{"formula": "(010)-oriented PtP2 surface", "sg": "#14", "case": "from the bulk band edges", "xc": "ML-r2SCAN", "ionization potential [eV]": 5.77}
{"formula": "Si0.375Ge0.625/Ge on Si0.59Ge0.41(001)", "xc": "ML-HSE06 + spin-orbit coupling", "remark": "this method failed a lab check", "electron barrier from the first layer into the second [eV]": 0.15}
{"formula": "Ac2Hf2O7", "sg": "Amm2", "case": "(102) surface", "xc": "ML-r2SCAN", "surface energy [J/m2]": 1.24}
{"formula": "I4/mmm SnF4(001) on Ibam Ba2ZnSb2(010)", "xc": "ML-r2SCAN+rVV10 with HSE06 band edges", "valence offset (film less substrate) [eV]": -5.50}